Estimates, from a fitted model

Table. ML-estimated heat conductivity [W/(m K)].
gadolinium cobalt phosphide GdCo4P12 | 8.1
NaSrBi | 1.49
CaMgF4 | 5.00
magnesium nickel oxide Mg2NiO3 | 15.2
iron cobalt carbide Fe2.95Co0.05C | 11.9
Li3BiC3O9 | 1.47
Ca0.98Mg0.02CO3 | 2.33
CsCd4Ag5Te3Se4 | 0.321
HgPPt3 | 15.3
RbLu(WO4)2 | 2.71
scandium(III) selenide (Sc2Se3) (#166) | 3.33
palladium antimonide PdSb3 | 12.1
aluminum monoselenide (AlSe) | 14.3
cerium silver sulfide CeAgS2 | 1.06
CoAs1.752P1.168 | 16.1
Hf3Cu2WSe10 | 1.52
TlP | 7.1
rubidium lead chloride Rb4PbCl6 | 0.473
iron cobalt oxide FeCoO3 | 11.1
lithium copper silicide Li2CuSi | 80
ErBN2 | 7.1
Si0.97Ge0.03 | 48.5
strontium gallium hydride Sr5Ga2H6 | 7.7
Si3Zn2 | 8.6